1. Cl₂O₂UY [P4mm, no. 99]: ML-r²SCAN+U m_e* (∥ ab) 0.70 m₀
2. LaCu4Al [Cmmm]: ML-DFT-r2SCAN DOS at E_F 0.518 per eV per atom
3. Co₅PdPt₂ [I4/mmm, no. 139]: ML-DFT-r2SCAN spin polarisation of the current 55 %
4. Al₂BeNd₂O₇ [P4̄2₁m, no. 113]: ML-DFT-HSE06 (remark: 4f levels left out) estimated minimum direct band gap 6.13 eV
5. In₂Se₅ [I4/m, no. 87]: ML-DFT-r2SCAN non-SOC r2SCAN band gap 1.59 eV
6. Na2AgAsS4 [I-4]: ML-r²SCAN+rVV10 shifted to the HSE06 gap n(E ⊥ c) at 589 nm 2.47
7. Ca2TiO3Cl2 [Pmm2]: ML-DFT-r2SCAN 12 component of the elastic stiffness tensor in Voigt notation 52 GPa
8. Be₁₀Cl₂H₂₄HgP₂ [C2/c, no. 15]: ML-r²SCAN+rVV10 shifted to the HSE06 gap long-wavelength refractive index 1.78
9. GeNa₂O₂Te [Cc, no. 9]: ML-DFT-HSE06 estimated minimum direct band gap 3.13 eV
10. Rb2Al2TeI6O21 [C2/m]: ML-r²SCAN shifted to the HSE06 gap Δn(589 nm) 0.151
11. AuCa₂Ga₂Zn [P6̄m2, no. 187]: ML-DFT-r2SCAN mean atomic volume 21.7 Å³ per atom
12. PdS₂ [C2/m, no. 12]: ML-r²SCAN+rVV10 33 component of the elastic stiffness tensor in Voigt notation 121 GPa